Estimates for ideal, clean interfaces

According to ML-r²SCAN+rVV10, a tetragonal TiAl3(101)/hexagonal AlN(10-10) junction (remark: this method failed a lab check: work of separation) has a work of separation of 2.18 J/m².
According to ML-r²SCAN+rVV10, a cubic SrMg(110)/orthorhombic MoP2(010) junction has a work of separation of 1.98 J/m².
At the ML-r²SCAN+rVV10 level, a C15 ScNi2(100)/rhombohedral HgIn(11-20) junction shows a work of separation of 2.59 J/m².
At the ML-r²SCAN+rVV10 level, a cubic ScAs(100)/tetragonal Cs2HgO2(101) junction (remark: this method failed a lab check: work of separation) shows a work of separation of 0.29 J/m².
According to ML-r²SCAN+rVV10, a hexagonal Tc(0001)/cubic Li3Sb(111) junction (remark: this method failed a lab check: work of separation) has a work of separation of 1.61 J/m².
According to ML-r²SCAN+rVV10, a trigonal Ti3O(0001)/ε-GaSe(0001) junction (remark: this method failed a lab check: work of separation) has a work of separation of 1.97 J/m².
At the ML-r²SCAN+rVV10 level, Fm-3m Mg2Sn(110) on I-42d CuInSe2(110) shows a work of separation of 0.86 J/m².
According to ML-r²SCAN+rVV10, P-6m2 GaSe(0001) on R-3m Al4C3(0001) has a work of separation of 0.32 J/m².
According to ML-r²SCAN+rVV10, a tetragonal TiAl3(101)/orthorhombic Sr2Si(100) junction (remark: this method failed a lab check: work of separation) has a work of separation of 1.46 J/m².
At the ML-r²SCAN+rVV10 level, a hexagonal Nb2GaC(0001)/tetragonal Nb4O5(100) junction shows a work of separation of 3.72 J/m².
At the ML-r²SCAN+rVV10 level, an orthorhombic Mo2C(101)/tetragonal ZrO2(101) junction (remark: this method failed a lab check: work of separation) shows a work of separation of 1.93 J/m².
According to ML-r²SCAN+rVV10, a trigonal Ti3O(10-10)/trigonal IrGe4(0001) junction has a work of separation of 3.45 J/m².
At the ML-r²SCAN+rVV10 level, a hexagonal Co(10-11)/orthorhombic GeSe(100) junction (remark: this method failed a lab check: work of separation) shows a work of separation of 2.29 J/m².
According to ML-r²SCAN+rVV10, a cubic V3Sb(100)/tetragonal K2PdCl4(001) junction (remark: this method failed a lab check: work of separation) has a work of separation of 1.72 J/m².
According to ML-r²SCAN+rVV10, a monoclinic CuAl(10-1)/L10 MnPt(001) junction has a work of separation of 3.36 J/m².
According to ML-r²SCAN+rVV10, a L12 ThRh3(100)/orthorhombic CaCl2(010) junction (remark: this method failed a lab check: work of separation) has a work of separation of 0.91 J/m².
At the ML-r²SCAN+rVV10 level, Pm-3m TbHg(100) on Pm-3m TmMg(100) shows a work of separation of 2.98 J/m².
According to ML-r²SCAN+rVV10, a tetragonal Sn(100)/tetragonal TaAs(001) junction has a work of separation of 3.1 J/m².
At the ML-r²SCAN+rVV10 level, a bcc Cr(100)/cubic ZrOS(100) junction (remark: this method failed a lab check: work of separation) shows a work of separation of 2.12 J/m².
According to ML-r²SCAN+rVV10, a hexagonal ZnO(0001)B/cubic CeO2(111) junction has a work of separation of 1.68 J/m².
According to ML-r²SCAN+rVV10, Im-3m W(110) on P4/mmm FePt(100) has a work of separation of 5.1 J/m².
At the ML-r²SCAN+rVV10 level, a tetragonal Nb3B2(100)/hexagonal Co(0001) junction shows a work of separation of 4.66 J/m².
According to ML-r²SCAN+rVV10, a hexagonal WN(10-12)/CrB-type NiB(010) junction has a work of separation of 4.27 J/m².
According to ML-r²SCAN+rVV10, an A15 Nb3Au(100)/cubic BaO(100) junction (remark: this method failed a lab check: work of separation) has a work of separation of 1.57 J/m².
According to ML-r²SCAN+rVV10, Im-3m Li(100) on P6/mmm SrAg5(0001) has a work of separation of 1.66 J/m².
According to ML-r²SCAN+rVV10, a fcc Pd(100)/orthorhombic KCuO2(010) junction (remark: this method failed a lab check: work of separation) has a work of separation of 0.35 J/m².
According to ML-r²SCAN+rVV10, P-6m2 NbN(10-10) on Pnnm RuSb2(010) (remark: this method failed a lab check: work of separation) has a work of separation of 0.86 J/m².
At the ML-r²SCAN+rVV10 level, a hexagonal Re(0001)/perovskite NdRhO3(001) junction (remark: this method failed a lab check: work of separation) shows a work of separation of 3.27 J/m².
According to ML-r²SCAN+rVV10, a Heusler Co2MnGe(111)/D03 LaMg3(111) junction has a work of separation of 3.34 J/m².
According to ML-r²SCAN+rVV10, a cubic FeRh(110)/olivine-type BeAl2O4(010) junction (remark: this method failed a lab check: work of separation) has a work of separation of 1.47 J/m².
According to ML-r²SCAN+rVV10, a rock-salt InTe(110)/rhombohedral RbLaO2(10-14) junction (remark: this method failed a lab check: work of separation) has a work of separation of 0.5 J/m².
According to ML-r²SCAN+rVV10, I41md NbP(001) on Pmn21 Cu3PSe4(110) (remark: this method failed a lab check: work of separation) has a work of separation of 2.72 J/m².